Note: every value here is a machine-learned estimate of the named method's result; none was calculated or measured. Some random noise has been added.

Surrogate HSE06 neutral binding energy (referenced to the two isolated neutral defects, positive if pairing is favoured) for a defect pair in germanium with the Mo interstitial next to one La atom in place of a host Ge atom: about 1.9 eV.
Property: film-substrate work of separation (including relaxation, with the impurity remaining on the surface where it is more stable); system: a film of Al3Sc(111) on rock salt-type HfC(001) with C impurities at 4.7e14 cm⁻² at the interface (remark: not checked against measurements); surrogate r2SCAN value: about 2.39 J/m2.
[surrogate r2SCAN] The segregation energy per atom (most stable interface position minus a position inside the semiconductor) for substitutional In on the Si site at the V3Sn/Si(111) interface (remark: an idealized interface) is -1.18 eV.
In surrogate r2SCAN+rVV10, the work of separation after relaxation associated with a film of TiN(001) on Ta2C(01-12) (anti-CdI2 structure) with 0.19 ML of Cl at the interface (remark: this method has passed no lab check, and failed one on pairs that react) is 0.5 J/m2.
The binding energy (drop in energy from two distant neutral defects to one neutral pair) that surrogate HSE06 assigns to C substituting for N in the first coordination shell of an extra Cl atom between lattice sites in cubic BN is 1.8 eV.
For Al at an interstitial site at the buried interface of Y5Ge3-covered Si(001) (remark: an idealized interface), the interfacial segregation energy at the surrogate r2SCAN level of theory is -1.91 eV.
The short answer is that the surrogate r2SCAN+rVV10 work of separation for baddeleyite-type ZrO2(-111) coated with Ni(001), with O impurities at 6.8e14 cm⁻² at the boundary (remark: this method failed a lab check: a work of adhesion's change between two substrates) is about 1.3 J/m².
With exchange and correlation described by surrogate HSE06, the defect-pair binding energy (all species neutral, positive for attraction) for interstitial Ta adjacent to a single Sc interstitial in Si (Fd-3m) is about 1.71 eV.
If you need the pair dissociation energy (energy needed to split the neutral pair into isolated neutral defects) for the 1NN complex of the Cu adatom with P on the Se sublattice in monolayer MoSe2, surrogate HSE06 gives 1.91 eV.
In the surrogate r2SCAN description of one Zn atom in place of a host Si atom at the junction of CaPb3 and Si(001) (remark: an idealized interface), the segregation energy (final minus initial energy as the dopant leaves the semiconductor interior for the best interface site) is -1.4 eV.
At the surrogate r2SCAN+rVV10 level, the relaxed adhesion energy (work per area to split the interface, minimized over which surface keeps the impurity) for TiAl(101)/polar orthorhombic hafnia-type HfO2(210) with 9.6 atoms of O per square nanometre between film and substrate (remark: this method failed a lab check: a work of adhesion's change between two substrates) is about 0.97 J/m2.
What does surrogate r2SCAN+rVV10 give for the relaxed work of separation of the K(110)-on-calcium hexaboride-type LaB6(111) interface carrying 4.00 ML of B (remark: this method has passed no lab check, and failed one on pairs that react)? 1.48 J/m2.
In surrogate HSE06, the pair binding energy associated with the Zr-on-Ge substitution adjacent to the Mn interstitial in SiGe (remark: all defects neutral) is 1.0 eV.
As for an interstitial Fe atom and a single Pd atom replacing Ga side by side in Ga2O3 (C2/m), the neutral complex binding energy with surrogate HSE06 comes out at 1.4 eV.
The surrogate HSE06 value of the defect-pair binding energy (all species neutral, positive for attraction) for the Hf interstitial and Be occupying one B site side by side in zinc-blende BAs is 2.5 eV.
The short answer is that the surrogate r2SCAN interface segregation energy (lowest-energy interface site minus semiconductor bulk site) for one B atom in an interstitial position at the buried interface of VGe2-covered Si(111) (remark: an idealized interface) is about -3.6 eV.
Entry for B on the Si sublattice at the junction of WC and Si(111) (remark: an idealized interface): surrogate r2SCAN best-site segregation energy (interface minus semiconductor interior) = -0.7 eV.
The predicted pair dissociation energy (energy needed to split the neutral pair into isolated neutral defects) for diamond with Co on the C sublattice sitting right next to a vacant C site, using surrogate HSE06, is 5.4 eV.
